Estimated by a model fitted to DFT

Q: What does ML-predicted r²SCAN+rVV10 give for I-42m V3S(100) on P42/mnm IrO2(110)?
A: The work of separation is 4.44 J/m².

Q: What does ML-predicted r²SCAN+rVV10 give for NdMg2(111)/YB12(111)?
A: The work of separation is 3.62 J/m².